Machine-learning estimates, not calculations

film of MnGa(001) on TaB2(10-12) / ML-r²SCAN+rVV10 / interface separation energy 4.46 J/m2
Pd(001) on PbF2(110) (fluorite structure) / ML-r²SCAN+rVV10 (remark: this method failed a lab check: a work of adhesion's change between two substrates) / work of interfacial separation per unit area 0.78 J/m2
film of AlAs(110) on AlInAs2(001) [zincblende (100)] / ML-r²SCAN+rVV10 / interface separation energy 0.82 J/m2
film of FeAl3Si2(100) on BeSiN2(100) / ML-r²SCAN+rVV10 (remark: this method failed a lab check: work of separation) / interface separation energy 2.63 J/m2
film of TiSi2(010) [Cmcm] on CdCN2(01-12) / ML-r²SCAN+rVV10 (remark: this method failed a lab check: work of separation) / interface separation energy 1.69 J/m2
film of TiC(100) on CaCl2(100) / ML-r²SCAN+rVV10 (remark: this method failed a lab check: work of separation) / interface separation energy 0.23 J/m2
Fd-3m HfW2(110) on Fd-3m Ca2Ta2O7(110) / ML-r²SCAN+rVV10 (remark: this method failed a lab check: work of separation) / interface separation energy 1.9 J/m2
Cu3Au(111) in contact with YSi(111) / ML-r²SCAN+rVV10 (remark: this method has passed no lab check, and failed one on pairs that react) / work of interfacial separation per unit area 2.34 J/m2
film of Co2Si(001) on MgI2(0001) / ML-r²SCAN+rVV10 (remark: this method failed a lab check: work of separation) / interface separation energy 0.38 J/m2
film of ZnTe(110) on hexagonal BN(0001) / ML-r²SCAN+rVV10 / interface separation energy 0.23 J/m2
film of CoAl(110) on Y4C5(010) / ML-r²SCAN+rVV10 / interface separation energy 3 J/m2
film of TaB2(10-11) on SrRuO3(010) / ML-r²SCAN+rVV10 / interface separation energy 2.99 J/m2
Cu3Au(111) in contact with TiC(110) / ML-r²SCAN+rVV10 (remark: this method has passed no lab check, and failed one on pairs that react) / work of interfacial separation per unit area 3.63 J/m2
Al3Sc(111) in contact with WSi2(101) / ML-r²SCAN+rVV10 (remark: this method has passed no lab check, and failed one on pairs that react) / work of interfacial separation per unit area 2.73 J/m2
R-3m PtTe(0001) on I4/mmm Cs2HgO2(101) / ML-r²SCAN+rVV10 (remark: this method failed a lab check: work of separation) / interface separation energy 0.29 J/m2
film of LaRh(010) on As2Te3(100) / ML-r²SCAN+rVV10 (remark: this method failed a lab check: work of separation) / interface separation energy 1.37 J/m2